1. TiW(111) [Fd-3m] [bcc (111)]/Mg3Nb6O11(0001) [P-3m1] contact: ML-r2SCAN+rVV10 with HSE06 band edges (remark: this method failed a lab check) electron barrier 0.4 eV
2. NbIr3(110) [Pm-3m]/GeTe(11-20) [R3m] contact: ML-r2SCAN+rVV10 with HSE06 band edges (remark: this method failed a lab check) electron barrier 0.6 eV
3. BaZnP4SeO11 [P63mc, No. 186]: ML-r2SCAN+rVV10 electron effective mass 1.0 electron masses
4. VTe2/1L GaTe junction: ML-r2SCAN+rVV10 with HSE06 band edges (remark: this method failed a lab check) electron barrier 1.2 eV
5. non-crystalline Al-Si-La-O-N (cation ratio Al:Si:La = 64:29:7, N/(N+O) = 0.4): ML-r²SCAN (remark: a learned potential made the glass) formation energy -2.3 eV/atom
6. Ba in the Ag matrix (T = 800 K): ML-r²SCAN free energy of segregation to grain boundaries -1.3 eV
7. amorphous Ti69Te31 oxide: ML-r²SCAN (remark: a learned potential made the glass) formation energy -2.3 eV/atom
8. non-crystalline SiTiBGeOx (Si:Ti:B:Ge = 67:19:10:4): ML-r²SCAN (remark: a learned potential made the glass) static dielectric constant 5.1
9. Dy3TmS6 [Pnma, No. 62]: ML-r²SCAN shear modulus 42 GPa
10. Pt3Au [Pmmn]: ML-r²SCAN estimated band gap 0.0 eV
11. SbAsClOF11 [F-43m, No. 216]: ML-r2SCAN+rVV10 and HSE06 electronic permittivity 1.9
12. Mo2Ir5AlGe2 [P4/mbm, No. 127]: ML-r²SCAN plasma frequency 3.7 eV
13. CaGeN2(001) [I-42d]/CaF2(110) [Fm-3m] stack, coincidence cell 2: ML-r2SCAN+rVV10 (remark: this method failed a lab check) work of separation 1.0 J/m²
14. TiN(001) on OsB2(210) (ruthenium diboride structure): ML-r2SCAN+rVV10 (remark: this method failed a lab check) work of separation 2.1 J/m²
15. BaCa3Cd8O12 [I4/mcm, No. 140], temperature: 300: ML-r²SCAN mean lattice thermal conductivity with one isotope of each element at 300 K by the Boltzmann equation in r2SCAN 3.0 W/(m K)
16. BaSnSi2As4 [I-4, No. 82]: ML-r²SCAN mean lattice thermal conductivity with one isotope of each element at 300 K by the Boltzmann equation in r2SCAN 1.3 W/(m K)
17. La3YIn14Ag2Pt4 [C2, No. 5]: ML-r²SCAN formation energy -0.6 eV per atom
18. Fe2HoO6 [P-31m, No. 162]: ML-r2SCAN+U bulk modulus 167 GPa
19. BeGeAs2 [Pca21, No. 29], T = 300 K: ML-r²SCAN isotopically pure lattice thermal conductivity 42 W/(m K)
20. non-crystalline Al–Sb–Te–S (5 at.% Al, 37 at.% Sb, 47 at.% Te and 11 at.% S): an ML model of a learned potential density 5.6 g/cm³
21. SrVZnGe2 [I-4], (103) surface: ML-r²SCAN surface energy 0.8 J/m²
22. MoNi3 on InAlP2(001): ML-r²SCAN interface energy 0.3 J/m²
23. TiOs/BAs(001) interface: ML-r²SCAN interface energy 1.4 J/m²
24. LaRhO2(OH)2 [C2/c, No. 15]: ML-r2SCAN+rVV10 shear modulus 36 GPa
25. Ta2IrB2 [P4/mbm], (110) surface: ML-r²SCAN work function 4.4 eV
26. amorphous Si60La35Sr5 oxynitride with 17% N: an ML model of a learned potential density 4.2 g/cm³
27. a-SiO2/thallium oxide/a-HfO2 heterostructure: ML-r²SCAN (remark: a learned potential made the glass; this method failed a lab check; the HfO2 is largely crystalline) threshold shift -1.16 V
28. BaSr3ZrSnO7S [C2/m, No. 12]: ML-r²SCAN formation energy -2.9 eV per atom
29. non-crystalline As–Sb–P–Se (10 at.% As, 52 at.% Sb, 6 at.% P and 32 at.% Se): ML-r²SCAN (remark: a learned potential made the glass) static dielectric constant 36
30. La2Pt3Ga4Al [P-4m2]: ML-r²SCAN plasma frequency 4.3 eV
31. Sr2Sc2O5 [C2/m], Cu on Sc's site: an ML model of the study of a defect (r2SCAN, against HSE06's band edges) (remark: further charges may be stable) defect's formation energy in mid-gap, under the growth that favours it 0.3 eV
32. Li5Fe3Ti2O10 [P1, No. 1]: ML-r²SCAN electron effective mass 9 electron masses